Estimates, from a fitted model

ML-estimated bulk modulus B [GPa]:
Hf$_{3}$S$_{4}$ = 104
K$_{5}$I$_{2}$Cl$_{11}$ = 12.5
CaDy$_{2}$Al$_{2}$O$_{7}$ = 185
V$_{0.6}$Cr$_{0.4}$ = 192
AlBi₂PS₇ = 33.7
chromium selenide bromide (CrSeBr) = 19.3
Ca$_{0.9}$Sr$_{0.1}$CrO$_{4}$ = 83
TeF6 = 8.8
YV$_{3}$H$_{8}$ = 114
CaHfF$_{6}$ = 44.6
MnRuO$_{3}$ = 183
PrSrO$_{3}$ [Pnma, #62] = 112
Cu$_{0.6}$Pb$_{0.4}$Cr$_{2}$O$_{4}$ = 167
NaYZr$_{2}$O$_{6}$ = 145
O$_{0.79}$W$_{0.21}$ = 39.5
KFe4N12 = 50